Estimated by a model fitted to DFT

Compound	Space group	Case	Functional	Remark	Result
monoclinic HfO₂	P2₁/c	Ni_Hf–Al_Hf	ML-predicted HSE	shallow levels aren't counted	transition level above valence band (-1/-2) 1.92 eV
monoclinic ZrO₂	-	Ti_Zr–Cd_Zr	estimated HSE	shallow levels aren't counted	transition level above valence band (0/-1) 1.19 eV
2H-WS₂	-	Naᵢ–Y_W	surrogate HSE	shallow levels aren't counted	transition level above valence band (0/-1) 0.34 eV
cubic In₂O₃	-	Ti_In–N_O	ML-estimated HSE	shallow levels aren't counted	transition level above valence band (+5/+4) 0.61 eV
θ-Al₂O₃	-	Clᵢ–Ge_Al	estimated HSE	shallow levels aren't counted	transition level above valence band (0/-2) 5.55 eV
3C-SiC	F4̄3m	In_C–Cl_Si	estimated HSE	shallow levels aren't counted	transition level above valence band (+2/+1) 1.21 eV
alpha-quartz SiO₂	P3₂21	Kᵢ–Fᵢ	ML-predicted HSE	shallow levels aren't counted	transition level above valence band (+1/0) 0.93 eV
rutile SnO₂	-	La_Sn–F_O	ML-estimated HSE	shallow levels aren't counted	transition level above valence band (+1/0) 0.47 eV